Estimates from a network trained on simulations for real and hypothetical materials (not simulated directly):

melt-quenched amorphous Al-Ca-O (cation ratio Al:Ca = 82:18)
functional: ML-r2SCAN meta-GGA
remark: a learned potential made the glass
static dielectric constant: 9

melt-quenched amorphous Si<sub>0.412</sub>C<sub>0.471</sub>N<sub>0.118</sub>:H (32 at.% H, ρ = 2.168 g/cm³)
functional: ML-r2SCAN meta-GGA
remark: a learned potential made the glass
static dielectric constant: 6.8

melt-quenched amorphous tantalum aluminum titanium oxide (Ta<sub>0.38</sub>Al<sub>0.35</sub>Ti<sub>0.27</sub>O<sub>2.015</sub>)
functional: ML-r2SCAN meta-GGA
remark: a learned potential made the glass
static dielectric constant: 16

melt-quenched amorphous Ga-Mg-Hf-O (cation ratio Ga:Mg:Hf = 80:11:9)
functional: ML-r2SCAN meta-GGA
remark: a learned potential made the glass
static dielectric constant: 12

melt-quenched amorphous calcium boron oxide (Ca<sub>0.64</sub>B<sub>0.36</sub>O<sub>1.18</sub>)
functional: ML-r2SCAN meta-GGA
remark: a learned potential made the glass
static dielectric constant: 11

melt-quenched amorphous Se-Ge-Bi (31 at.% Ge and 25 at.% Bi, balance Se)
functional: ML-r2SCAN meta-GGA
remark: a learned potential made the glass
static dielectric constant: 25

melt-quenched amorphous hafnium niobium boron silicon oxide (Hf<sub>0.47</sub>Nb<sub>0.28</sub>B<sub>0.18</sub>Si<sub>0.07</sub>O<sub>2.05</sub>)
functional: ML-r2SCAN meta-GGA
remark: a learned potential made the glass
static dielectric constant: 15

amorphous Zn49Si33As18 oxide
functional: ML-r2SCAN meta-GGA
remark: a learned potential made the glass
static dielectric constant: 8

amorphous Al35Se65
functional: ML-r2SCAN meta-GGA
remark: a learned potential made the glass
static dielectric constant: 9

melt-quenched amorphous bismuth zirconium oxide (Bi<sub>0.54</sub>Zr<sub>0.46</sub>O<sub>1.73</sub>)
functional: ML-r2SCAN meta-GGA
remark: a learned potential made the glass
static dielectric constant: 25

amorphous Si72B18P10 oxide
functional: ML-r2SCAN meta-GGA
remark: a learned potential made the glass
static dielectric constant: 3.8

melt-quenched amorphous B:H (14 at.% H, ρ = 2.445 g/cm³)
functional: ML-r2SCAN meta-GGA
remark: a learned potential made the glass
static dielectric constant: 16

melt-quenched amorphous W<sub>17.9</sub>Si<sub>7</sub>Y<sub>6</sub>B<sub>4.2</sub>O<sub>28.5</sub>N<sub>36.3</sub>
functional: ML-r2SCAN meta-GGA
remark: a learned potential made the glass
static dielectric constant: 16

melt-quenched amorphous Hf-Ta-P-O (cation ratio Hf:Ta:P = 82:11:7)
functional: ML-r2SCAN meta-GGA
remark: a learned potential made the glass
static dielectric constant: 17

melt-quenched amorphous (B<sub>0.51</sub>Y<sub>0.36</sub>Al<sub>0.13</sub>)<sub>2</sub>O<sub>3</sub>
functional: ML-r2SCAN meta-GGA
remark: a learned potential made the glass
static dielectric constant: 10

melt-quenched amorphous As-Se-Ba (36 at.% Se and 20 at.% Ba, balance As)
functional: ML-r2SCAN meta-GGA
remark: a learned potential made the glass
static dielectric constant: 15

amorphous B75Mg21Si4 oxide
functional: ML-r2SCAN meta-GGA
remark: a learned potential made the glass
static dielectric constant: 4.9

melt-quenched amorphous titanium tantalum silicon barium oxide (Ti<sub>0.59</sub>Ta<sub>0.25</sub>Si<sub>0.11</sub>Ba<sub>0.05</sub>O<sub>2.075</sub>)
functional: ML-r2SCAN meta-GGA
remark: a learned potential made the glass
static dielectric constant: 21

melt-quenched amorphous aluminum zinc tellurium niobium oxide (Al<sub>0.73</sub>Zn<sub>0.12</sub>Te<sub>0.1</sub>Nb<sub>0.05</sub>O<sub>1.54</sub>)
functional: ML-r2SCAN meta-GGA
remark: a learned potential made the glass
static dielectric constant: 11

melt-quenched amorphous hafnium silicon aluminum oxide (Hf<sub>0.4</sub>Si<sub>0.31</sub>Al<sub>0.29</sub>O<sub>1.855</sub>)
functional: ML-r2SCAN meta-GGA
remark: a learned potential made the glass
static dielectric constant: 10

amorphous Nb51La43Hf6 oxide
functional: ML-r2SCAN meta-GGA
remark: a learned potential made the glass
static dielectric constant: 23

melt-quenched amorphous Hf<sub>19.9</sub>Si<sub>13.3</sub>Zr<sub>3.7</sub>O<sub>42.3</sub>N<sub>20.9</sub>
functional: ML-r2SCAN meta-GGA
remark: a learned potential made the glass
static dielectric constant: 16

amorphous Sr67Si20Ge13 oxide
functional: ML-r2SCAN meta-GGA
remark: a learned potential made the glass
static dielectric constant: 11

melt-quenched amorphous (Nb<sub>0.58</sub>Ta<sub>0.42</sub>)<sub>2</sub>O<sub>5</sub>
functional: ML-r2SCAN meta-GGA
remark: a learned potential made the glass
static dielectric constant: 22

amorphous Zr22P4Se69S5
functional: ML-r2SCAN meta-GGA
remark: a learned potential made the glass
static dielectric constant: 15

amorphous W93Si7 oxide
functional: ML-r2SCAN meta-GGA
remark: a learned potential made the glass
static dielectric constant: 11

melt-quenched amorphous aluminum tellurium silicon oxide (Al<sub>0.59</sub>Te<sub>0.34</sub>Si<sub>0.07</sub>O<sub>1.705</sub>)
functional: ML-r2SCAN meta-GGA
remark: a learned potential made the glass
static dielectric constant: 11

amorphous In59Ni21Ga10Sn10 oxide
functional: ML-r2SCAN meta-GGA
remark: a learned potential made the glass
static dielectric constant: 15

amorphous Ta49Sr35La16 oxide
functional: ML-r2SCAN meta-GGA
remark: a learned potential made the glass
static dielectric constant: 16

melt-quenched amorphous hafnium lutetium aluminum oxide (Hf<sub>0.56</sub>Lu<sub>0.32</sub>Al<sub>0.12</sub>O<sub>1.78</sub>)
functional: ML-r2SCAN meta-GGA
remark: a learned potential made the glass
static dielectric constant: 17

melt-quenched amorphous Si<sub>0.359</sub>B<sub>0.219</sub>N<sub>0.422</sub>:H (36 at.% H, ρ = 2.545 g/cm³)
functional: ML-r2SCAN meta-GGA
remark: a learned potential made the glass
static dielectric constant: 9

melt-quenched amorphous niobium aluminum indium oxide (Nb<sub>0.66</sub>Al<sub>0.23</sub>In<sub>0.11</sub>O<sub>2.16</sub>)
functional: ML-r2SCAN meta-GGA
remark: a learned potential made the glass
static dielectric constant: 18